| compound | space group | system | method | remark | result |
|---|---|---|---|---|---|
| ZrRuSi on N-terminated diamond(110) | - | - | ML-r2SCAN with HSE06 band edges | this method failed a lab check | electron barrier 2.8 eV |
| Mo3CrC4 | P-6m2 | - | ML-r2SCAN | - | plasma frequency 3.8 eV |
| ZrTiO4 (101) surface | I4_1/a | from the bulk band edges | ML-r2SCAN | - | ionization energy 6.4 eV |
| Tl2Se2Te | I4_1md | - | ML-r2SCAN and r2SCAN+rVV10 | - | static permittivity 22 |